Machine-learning estimates for possibly hypothetical materials.

Calculations on triclinic NiSnF4 (space group P-1) (at 300 K) with ML-r2SCAN+U yield an isotopically pure lattice thermal conductivity of 1.26 W m⁻¹ K⁻¹. With ML-r2SCAN+U, we obtain for rhombohedral Ba2Sr2ZrMn3O12 (space group R-3m) (at 300 K) an isotopically pure lattice thermal conductivity of 4.8 W m⁻¹ K⁻¹. With ML-r2SCAN+rVV10, we obtain for trigonal CeCu2P2 (space group P-3m1) an isotropic average of the lattice thermal conductivity tensor at 300 K without isotopic disorder (phonon Boltzmann equation, r2SCAN meta-GGA) of 10.0 W m⁻¹ K⁻¹. Calculations on orthorhombic CoAl4Sb5 (space group Imm2) with ML-r2SCAN+rVV10 yield an isotropic average of the lattice thermal conductivity tensor at 300 K without isotopic disorder (phonon Boltzmann equation, r2SCAN meta-GGA) of 26.7 W m⁻¹ K⁻¹.